Estimated by a model fitted to DFT

| Formula | Functional | Remark | Work of separation [J/m²] |
|---|---|---|---|
| rhombohedral Ca2PI(0001)/cubic ZnS(111)B | estimated r2SCAN+rVV10 | - | 0.2 |
| cubic CoAl(110)/cubic CsCl(100) | estimated r2SCAN+rVV10 | this method failed a lab check: work of separation | 0.4 |
| trigonal PdTe2(0001)/TiSi2(010) [Cmcm] | estimated r2SCAN+rVV10 | - | 1.9 |
| cubic VN(100)/cubic KHgF3(110) | estimated r2SCAN+rVV10 | this method failed a lab check: work of separation | 2 |
| Pm-3m TiIr3(110) on P2/c Lu2WO6(101) | estimated r2SCAN+rVV10 | this method failed a lab check: work of separation | 2.1 |
| cubic YZn(100)/hexagonal Er(0001) | estimated r2SCAN+rVV10 | - | 2.7 |
| cubic Ir(110)/trigonal Ni2In3(0001) | estimated r2SCAN+rVV10 | - | 4.1 |
| cubic LaRu2(110)/cubic Na2Se(110) | estimated r2SCAN+rVV10 | this method failed a lab check: work of separation | 1.1 |
| R-3m Ti5Al2C3(0001) on Fm-3m YB12(100) | estimated r2SCAN+rVV10 | - | 4.9 |
| tetragonal TeO2(110)/monoclinic LuTaO4(010) | estimated r2SCAN+rVV10 | - | 0.7 |
| cubic Au(100)/cubic K2S(111) | estimated r2SCAN+rVV10 | this method failed a lab check: work of separation | 0.5 |
| tetragonal CuMnAs(001)/tetragonal Co2B(211) | estimated r2SCAN+rVV10 | - | 3.6 |
| monoclinic Nb2Se(001)/hexagonal SrPd5(11-21) | estimated r2SCAN+rVV10 | - | 2.2 |
| tetragonal MoO2(101)/monoclinic SnNb2O6(100) | estimated r2SCAN+rVV10 | this method failed a lab check: work of separation | 1 |
| Pm-3m LaPb3(111) on P-3m1 La2O3(0001) | estimated r2SCAN+rVV10 | this method failed a lab check: work of separation | 0.9 |
| orthorhombic BaAg2(011)/rhombohedral CaPdF6(01-12) | estimated r2SCAN+rVV10 | this method failed a lab check: work of separation | 3.6 |
| Fm-3m NiSi2(111) on Cmcm ScSi(010) | estimated r2SCAN+rVV10 | - | 2.1 |
| tetragonal Ta5Si3(101)/rhombohedral IrF3(01-12) | estimated r2SCAN+rVV10 | this method failed a lab check: work of separation | 3.3 |
| tetragonal InBi(001)/hexagonal NiSb(0001) | estimated r2SCAN+rVV10 | - | 2.1 |
| P4/mmm SrNb4O6(001) on Im-3m Na(110) | estimated r2SCAN+rVV10 | - | 1 |
| orthorhombic TiGe2(010)/monoclinic Ga4GeO8(20-1) | estimated r2SCAN+rVV10 | this method failed a lab check: work of separation | 0.7 |
| rhombohedral PtCoO2(01-12)/monoclinic Nb2Se3(10-1) | estimated r2SCAN+rVV10 | - | 0.7 |
| orthorhombic SrNbO3(010)/cubic PdGa(100) | estimated r2SCAN+rVV10 | - | 1.9 |
| orthorhombic NiGe(101)/cubic TbZn(110) | estimated r2SCAN+rVV10 | - | 2.8 |